Estimates, from a fitted model

ML-estimated room-temperature thermal conductivity [W/(m K)]:
SiMoS3 5.1
TlAsTe2 0.87
Na2SiHgTe4 0.50
silver hafnium selenide Ag8HfSe6 0.266
F7K3Ti 1.23
MgAg2S4Si 0.52
Cu2ZnSe3 13.7
silver zinc selenide Ag2ZnSe2 0.439